Predictions of a model fitted to DFT

Calculations on Al7SiCN7 in No. 160 with ML-DFT-r2SCAN yield a D_calc of 3.20 g/cm^3.
Calculations on Al3Ag12Mg in No. 123 with ML-DFT-r2SCAN yield a D_calc of 8.63 g/cm^3.
Calculations on C7Zn2Sc3 in No. 10 with ML-DFT-r2SCAN yield a D_calc of 4.04 g/cm^3.
Calculations on TaLiN in No. 129 with ML-r2SCAN+rVV10 yield a D_calc of 9.8 g/cm^3.
Calculations on Si5NiIr6 in No. 71 with ML-DFT-r2SCAN yield a D_calc of 14.1 g/cm^3.
With ML-DFT-r2SCAN, we obtain for Rh2Co5Mn in No. 224 a D_calc of 9.3 g/cm^3.
Calculations on Fe3Bi4WO12 in R-3 with ML-r2SCAN+U yield a D_calc of 8.65 g/cm^3.
Calculations on Pd3SnO8 in No. 166 with ML-DFT-r2SCAN yield a D_calc of 6.20 g/cm^3.
With ML-DFT-HSE06, we obtain for MgGeO2 in No. 63 a D_calc of 4.10 g/cm^3.
With ML-r2SCAN+U, we obtain for CuPbP2O8 in No. 11 a D_calc of 5.04 g/cm^3.
With ML-HSEsol, we obtain for ZnMgRb2Si3Sb6 in No. 156 a D_calc of 4.43 g/cm^3.
Calculations on IrY16C2N6O9 in No. 2 with ML-DFT-r2SCAN yield a D_calc of 6.21 g/cm^3.
With ML-DFT-r2SCAN, we obtain for IrIn6O12 in No. 148 a D_calc of 7.67 g/cm^3.
Calculations on LaLi6As3 in No. 140 with ML-r2SCAN+rVV10 yield a D_calc of 3.76 g/cm^3.
With ML-DFT-r2SCAN, we obtain for AlMnIr4B2 in No. 140 a D_calc of 14.9 g/cm^3.
With ML-DFT-HSE06, we obtain for WBa2O5 in No. 99 a D_calc of 6.46 g/cm^3.
Calculations on Ga14AlMn3Zr7 in No. 12 with ML-DFT-r2SCAN yield a D_calc of 7.08 g/cm^3.
With ML-DFT-r2SCAN, we obtain for W15Mo16Mn in F-43m a D_calc of 14.4 g/cm^3.
Calculations on Ga3Mn3Th8Ge2 in No. 43 with ML-DFT-r2SCAN yield a D_calc of 9.9 g/cm^3.
Calculations on CuAlGeAs3 in Cm with ML-r2SCAN+rVV10 yield a D_calc of 4.99 g/cm^3.
Calculations on TiNiP in Pnma with ML-r2SCAN+rVV10 yield a D_calc of 6.24 g/cm^3.
Calculations on SrPdRhO6 in P312 with ML-DFT-r2SCAN yield a D_calc of 5.28 g/cm^3.
With ML-DFT-r2SCAN, we obtain for NiPdAl2 in Fm-3m a D_calc of 7.00 g/cm^3.
With ML-DFT-r2SCAN, we obtain for TiNiNd in No. 62 a D_calc of 6.98 g/cm^3.